Compound & Space group & Case & Method & Remark & Result \\
\hline
PtSe2 monolayer on an Os(0001) electrode & - & - & ML-r2SCAN+rVV10 with HSE06 band edges & this method failed a lab check & n-type SBH 1.1 eV \\
Hf3VRh2 & No. 123 & (112) surface plane & ML-r²SCAN & - & WF 3.9 eV \\
interface of AlGaSb (Al fraction 0.125) with In0.4375Ga0.5625As0.3125Sb0.6875, coherently strained to (110)-oriented InAs & - & - & ML-HSE06+SOC & this method failed a lab check & ΔEc (In0.4375Ga0.5625As0.3125Sb0.6875 relative to Al0.125Ga0.875Sb) -0.5 eV \\
K2RuBr6 & C2/m & (11-1) surface, from the bulk band edges & ML-HSE & - & ionization potential (IP) 6.6 eV \\
CuTe/GaN(000-1) Schottky contact & - & - & ML-r2SCAN with HSE06 band edges & this method failed a lab check & n-type SBH 2.0 eV \\
glassy Te-Si-As-P (31 at.% Si, 25 at.% As and 5 at.% P, balance Te) & - & - & ML-r2SCAN+rVV10 & a learned potential made the glass & ρ 4.3 g/cm3 \\
Na2LiTaNb2O6 & R3m & (11-20) surface, from the bulk band edges & ML-HSE & - & ionization potential (IP) 3.5 eV \\
TiSi(210) deposited on SrN6(001) & - & - & ML-r2SCAN+rVV10 with HSE06 band edges & this method failed a lab check & n-type SBH 1.8 eV \\
cuspidine-type Gd4Al2O9 & - & neutral O vacancy (V_O), O-rich limit & ML-r²SCAN & - & E_f 6.4 eV \\
Ba5Sr5Ta2Ge8O30 & No. 65 & - & ML-r2SCAN+U & - & heat of formation -2.7 eV atom⁻¹ \\
Na2HgGeTe4 & No. 82 & neutral Na vacancy (V_Na), Na-rich limit & ML-r2SCAN+rVV10 & - & E_f 2.1 eV \\
NaMg2InSe4 & No. 31 & neutral Na vacancy (V_Na), Na-rich limit & ML-r2SCAN+rVV10 & - & E_f 3.5 eV \\
Sr2CaMg3Bi6O15 & No. 160 & (11-20) surface plane & ML-r²SCAN & - & ionization potential (IP) 4.9 eV \\
amorphous La66Na16Al15Si3 oxide & - & - & ML-r²SCAN & a learned potential made the glass & ε(0) 21 \\
glassy Se-Ge-As (35 at.% Ge and 23 at.% As, balance Se) & - & - & ML-r2SCAN+rVV10 & a learned potential made the glass & ρ 4.7 g/cm3 \\
TiN(001)/calcite-structured MgCO3(10−14) & - & - & ML-r2SCAN+rVV10 with HSE06 band edges & - & n-type SBH 1.4 eV \\
CaAl2N2 & No. 194 & - & ML-r²SCAN & - & εs 14 \\
CaLu2O4 & Pnma & - & ML-r²SCAN & - & electron effective mass 0.8 m0 \\
PdSiTe3 & No. 12 & - & ML-r2SCAN+rVV10 & - & εs 13 \\
Rh2VZn & Cmcm & (110) surface & ML-r²SCAN & - & WF 4.5 eV \\
Li2SiB3 & R-3m & interstitial Si & ML-r2SCAN with HSE06 band edges & further charges may be stable & charge-state transition level (0/+) referenced to the VBM 1.3 eV \\
Bi2AsP & Cmc21 & - & ML-r²SCAN & - & average linear thermal expansion coefficient at 300 K 11 ppm/K \\
Sr2TiO4(001) with a MgS(100) overlayer & - & - & ML-r2SCAN+rVV10 & this method failed a lab check & work of separation W_sep 0.9 J/m² \\
Co3Al2Sn2 & No. 71 & (110) surface plane & ML-r2SCAN+rVV10 & - & WF 4.6 eV \\
a-Zr-Ti-Ni-B (35 at.% Ti, 9 at.% Ni and 8 at.% B, balance Zr) & - & - & ML-r²SCAN & a learned potential made the glass & ΔE_form 0.0 eV atom⁻¹ \\
interface of Ba0.5Sr0.5ZrO3 with LaLuO3, coherently strained to (001)-oriented SrZrO3 & - & - & an ML model of a dielectric-dependent hybrid+SOC & this method failed a lab check & ΔEc (LaLuO3 relative to Ba0.5Sr0.5ZrO3) 1.9 eV \\
As & Cmce & dilute B solute on As's site & ML-r2SCAN+rVV10 & - & solution enthalpy referenced to the pure solute element 1.3 eV \\
amorphous K4S96 & - & - & ML-r2SCAN with HSE06's shift & a learned potential made the glass; this method failed a lab check & estimated Eg (Tauc) 2.5 eV \\
MgTiO3(01-12) with a δ-NbN(100) overlayer, coincidence cell 3 & - & - & ML-r2SCAN+rVV10 & this method failed a lab check & work of separation W_sep 1.6 J/m² \\
LiBa2Zn16 & R3m & (0001) surface & ML-RPBE & - & ΔE_ads(OH) at the RPBE level -1.0 eV \\
LiTaIrAl & No. 216 & (211) surface plane & ML-r²SCAN & - & surface formation energy 2.6 J/m² \\
interface of InGaSb (In fraction 0.0625) with GaSb, coherently strained to (110)-oriented AlAs0.5P0.5 & - & - & ML-HSE06+SOC & this method failed a lab check & ΔEv (In0.0625Ga0.9375Sb relative to GaSb) 0.1 eV \\